ML estimates for materials that may not exist (not first-principles results):

crystal, symmetry, functional, L*
RuIrGe2, Cm, ML-r2SCAN, 75
Mg2RhIn3, Cmcm, ML-r2SCAN, 82
Ta2FeB6, P6/mmm, ML-r2SCAN, 79
TiSn2, I4/mcm, ML-r2SCAN, 78
Pd5Ga2Al, Cmmm, ML-r2SCAN, 81
BaSr8Ca8Mg, I41/a, ML-r2SCAN, 88
BaPtGa2, P-6, ML-r2SCAN, 75
CaLaAl3Cu10As4, Pmm2, ML-r2SCAN, 77
NdCuBi2, P4/nmm, ML-r2SCAN+rVV10, 78
Ti6SiP2S3, C2/m, ML-r2SCAN, 74
La2B5Cd, Amm2, ML-r2SCAN, 74
MgZnBa, Pnma, ML-r2SCAN, 81
Ba2BiSb2, Immm, ML-r2SCAN+rVV10, 74
Ba2CuNiW6C4, P4/mmm, ML-r2SCAN, 75
UPdAl2, P-4n2, ML-r2SCAN, 79
Ru2Bi, I4/mmm, ML-r2SCAN, 82
ZrCuSi4SnRh, I4/mmm, ML-r2SCAN, 79
YHf3Zn4FeCu, P-3, ML-r2SCAN, 79
CaPd2Zn4, P42/mnm, ML-r2SCAN, 83
La5In2Sn, I4/mcm, ML-r2SCAN, 78
MgPd2Ag, I4/mmm, ML-r2SCAN, 81
SmNiHg, P-62m, ML-r2SCAN, 80
Cu4Au5, I4/mmm, ML-r2SCAN, 83
Sr5MnAg2Sb5, C2/m, ML-r2SCAN+rVV10, 68